Surrogate-model predictions

Task: estimate the ML-predicted r2SCAN+rVV10 result for P42/mnm MgF2(100) on P4/nmm LaOF(001).
Answer: work of separation 1.3 J m-2

Task: estimate the ML-predicted r2SCAN+rVV10 result for a full-Heusler Co$_{2}$FeAl (100)/hexagonal Ru (10$\bar{1}$0) stack.
Answer: work of separation 5 J m-2

Task: estimate the ML-predicted r2SCAN+rVV10 result for Fm-3m TiC(100) on Pm-3n V3Ge(100).
Answer: work of separation 2.9 J m-2

Task: estimate the ML-predicted r2SCAN+rVV10 result for a β-DyH$_{2}$ (111)/tetragonal Ni$_{3}$P (100) stack.
Answer: work of separation 2.5 J m-2